Machine-learning estimates, not calculations

Sn(110) (I4_1/amd) with a Zr2Ni(101) (I4/mcm) overlayer
functional: ML-predicted r2SCAN+rVV10
work of separation: 3.09 J/m2

P63/mmc MnAs(10-10) on P63mc ZnO(11-20)
functional: ML-predicted r2SCAN+rVV10
remark: this method failed a lab check: work of separation
work of separation: 0.98 J/m2

Fm-3m Ag(110) on R-3m RbLuS2(0001)
functional: ML-predicted r2SCAN+rVV10
remark: this method failed a lab check: work of separation
work of separation: 0.28 J/m2

R-3m LiCoO2(10-14) on I4/mcm KN3(112)
functional: ML-predicted r2SCAN+rVV10
work of separation: 0.83 J/m2

Fe3Al(100) (Fm-3m) with a PtSi(100) (Pnma) overlayer
functional: ML-predicted r2SCAN+rVV10
work of separation: 3.97 J/m2

Ba2MgWO6(110) (Fm-3m) with a BaSnO3(110) (Pm-3m) overlayer
functional: ML-predicted r2SCAN+rVV10
work of separation: 1.21 J/m2

PtGe(001) (Pnma) with a HfIr3(100) (Pm-3m) overlayer
functional: ML-predicted r2SCAN+rVV10
work of separation: 4.14 J/m2

Sm2O2S(0001) (P-3m1) with a CaI2(0001) (P-3m1) overlayer
functional: ML-predicted r2SCAN+rVV10
work of separation: 0.26 J/m2

Pt(111) (Fm-3m) with a SrTl(110) (Pm-3m) overlayer
functional: ML-predicted r2SCAN+rVV10
work of separation: 3.16 J/m2

Pd2B(101) (Pnnm) with a MnPd(101) (P4/mmm) overlayer
functional: ML-predicted r2SCAN+rVV10
work of separation: 3 J/m2

Al2O3(0001) (R-3c) with a Ta(111) (Im-3m) overlayer
functional: ML-predicted r2SCAN+rVV10
remark: this method failed a lab check: work of separation
work of separation: 3.43 J/m2

AgInO2(01-12) (R-3m) with a Sn(100) (I4_1/amd) overlayer
functional: ML-predicted r2SCAN+rVV10
remark: this method failed a lab check: work of separation
work of separation: 0.96 J/m2

Cr(111) (Im-3m) with a PtSb(10-10) (P6_3/mmc) overlayer
functional: ML-predicted r2SCAN+rVV10
work of separation: 2.99 J/m2

LaFeO3(100) (Pnma) with a CaGeN2(001) (I-42d) overlayer
functional: ML-predicted r2SCAN+rVV10
work of separation: 1.68 J/m2

Pm-3m LaSn3(100) on Ibam Ba2ZnAs2(010)
functional: ML-predicted r2SCAN+rVV10
remark: this method failed a lab check: work of separation
work of separation: 1.08 J/m2

Pt(100) (Fm-3m) with a Ta2B(211) (I4/mcm) overlayer
functional: ML-predicted r2SCAN+rVV10
work of separation: 6.2 J/m2